Surrogate-model predictions

monoclinic zirconium(IV) oxide [P21/c], Si_Zr-Fe_i associate by ML-HSE06 (remark: shallow levels aren't counted) → (2+/3+) triple donor level above the valence band 1.69 eV
B4 zinc monoxide, Cr_i-Li_i associate by ML-estimated HSE06 (remark: shallow levels aren't counted) → (2+/3+) triple donor level above the valence band 1.01 eV
alpha-quartz germanium(IV) oxide [P3121], S_O-V_O associate by ML-estimated HSE06 (remark: shallow levels aren't counted) → (2+/3+) triple donor level above the valence band 0.28 eV
β-Si3N4 [P63/m], Ag on Si's site next to Ge on Si's site by ML-estimated HSE06 (remark: shallow levels aren't counted) → (5−/3−) transition level above the valence band 5.64 eV
monoclinic InGaZnO4 (indium gallium zinc oxide) [P2/m], Si_Zn-Sn_Ga associate, ordered alloy structure by surrogate HSE06 (remark: shallow levels aren't counted) → (+/3+) transition level above the valence band 2.94 eV
HfZrO4 [Pc], C on Hf's site next to Si on Hf's site, an ordered alloy by ML-predicted HSE06 (remark: shallow levels aren't counted) → (2−/0) transition level above the valence band 4.36 eV
monoclinic HfO2 [P21/c], vacancy of Hf next to interstitial Mn by estimated HSE06 (remark: shallow levels aren't counted) → (+/2+) double donor level above the valence band 1.68 eV
w-aluminium nitride, C_i-Mn_i associate by ML-HSE06 (remark: shallow levels aren't counted) → (0/+) donor level above the valence band 3.05 eV
diamond cubic elemental silicon [Fd-3m], Ag_Si-Co_i associate by ML-predicted HSE06 (remark: shallow levels aren't counted) → (−/0) acceptor level above the valence band 0.8 eV
cubic yttrium sesquioxide [Ia-3], Al_Y-Be_Y associate by surrogate HSE06 (remark: shallow levels aren't counted) → (3−/−) transition level above the valence band 5.52 eV
alpha-quartz SiO2 [P3221], P on Si's site next to Sc on Si's site by surrogate HSE06 (remark: shallow levels aren't counted) → (0/+) donor level above the valence band 0.57 eV
wurtzite GaN [P63mc], Ag on Ga's site next to Re on Ga's site by ML-HSE06 (remark: shallow levels aren't counted) → (0/+) donor level above the valence band 1.4 eV